diamond(110) covered by VPd2 by ML-r²SCAN with HSE06 band edges (remark: this method failed a lab check) => n-SBH 4.2 eV
a-As0.19Te0.75Se0.06 by an ML model of a learned potential => density 5.6 g/cm³
Ba18Nb4Tl3O27 in Im-3, V_O[0] defect, O-rich by ML-r2SCAN => formation enthalpy 5.6 eV
tartaric acid in P-1, V_H[0] defect, H-rich by ML-r2SCAN => formation enthalpy 2.4 eV
amorphous Sr0.6Sc0.4O1.2 on GaN by ML-r²SCAN with hybrid band edges (remark: a learned potential made the glass; this method failed a lab check) => conduction band offset (barrier for electrons) 1.5 eV
RbSnBi in C2221, tin hopping between interstitial positions, ion charge: 3, path: the easiest by ML-HSE06 on a learned potential's paths => migration barrier 0.3 eV
Ca3GaN3 in P4/mmm, V_N[0] defect, N-rich by ML-r2SCAN => formation enthalpy 1.1 eV
SnVSbO6 in P4222 by ML-r²SCAN+U+rVV10 => CBM effective mass 0.6 m_e
TcNi4MoSe2O14 in P21 by ML-r2SCAN => static relative permittivity 9
La4AuGe in Pnma by ML-r2SCAN => bare plasma frequency ω_pl 1.6 eV
Bi14O16(SO2)(SO4)4 in C2, interstitial H by an ML model of the study of a defect (r²SCAN+rVV10, against HSE06's band edges, with one trapped carrier's self-interaction removed) (remark: further charges may be stable) => formation energy of the defect with the Fermi level at mid-gap, under growth conditions that favour it 0.5 eV
hexagonal Ru2B3(10-11)/tetragonal tin dioxide (101) junction, lattice match 2 by ML-r²SCAN+rVV10 (remark: this method failed a lab check) => interfacial work of separation 3.0 J/m^2
zinc gallium telluride in I-4 by ML-PBEsol => modulus of rigidity 22 GPa
tetragonal ditantalum boride (001)/monoclinic Zn3Mo2O9(001) junction by ML-r²SCAN+rVV10 (remark: this method failed a lab check) => interfacial work of separation 3.2 J/m^2
La12Co6Ge in P-6m2 by ML-r2SCAN => bulk modulus B 40 GPa
Ba3SrZn in P21/m, Zn and Sr on each other's sites, charge: 0 by ML-r2SCAN => total energy change on exchanging the positions of two nearby atoms 1.0 eV